Machine-learning estimates, not calculations

[surrogate r2SCAN+rVV10] Pnnm PtGe2(010) on Fm-3m Rb2Se(111) (remark: this method failed a lab check: work of separation): interface separation energy = 0.4 J/m^2
[surrogate r2SCAN+rVV10] I41md TaP(001) on Pmmn Cu3Sn(001): interface separation energy = 3.4 J/m^2
[surrogate r2SCAN+rVV10] 6H SiC(0001)B covered by Co2Al9(011) [P2_1/c] (remark: this method failed a lab check: work of separation): interface separation energy = 3.5 J/m^2
[surrogate r2SCAN+rVV10] ZnO(0001)A [P6_3mc] covered by Sr(0001) [P6_3/mmc] (remark: this method failed a lab check: work of separation): interface separation energy = 3.1 J/m^2
[surrogate r2SCAN+rVV10] NaI(110) [Fm-3m] covered by HfO2(110) [Fm-3m]: interface separation energy = 0.8 J/m^2
[surrogate r2SCAN+rVV10] Fm-3m Au(111) on P63/mmc Ti3Al(20-21): interface separation energy = 4 J/m^2
[surrogate r2SCAN+rVV10] Cd(0001)/ZnGa2O4(001) (spinel structure) interface (remark: this method failed a lab check: a work of adhesion's change between two substrates): work of interfacial separation per unit area = 0.9 J/m^2
[surrogate r2SCAN+rVV10] Ta4N5(001) [I4/m] covered by YZn(110) [Pm-3m]: interface separation energy = 2.5 J/m^2
[surrogate r2SCAN+rVV10] ScPtSb(110) [F-43m] covered by Li2AgSb(110) [F-43m]: interface separation energy = 2 J/m^2
[surrogate r2SCAN+rVV10] Mg2GeO4(111) [Fd-3m] covered by YB6(111) [Pm-3m] (remark: this method failed a lab check: work of separation): interface separation energy = 2.2 J/m^2
[surrogate r2SCAN+rVV10] P4/mmm TiAl(001) on P-43m Cu3TaS4(100) (remark: this method failed a lab check: work of separation): interface separation energy = 2.9 J/m^2
[surrogate r2SCAN+rVV10] Fm-3m TiN(100) on Pm-3n V3Si(100): interface separation energy = 2.7 J/m^2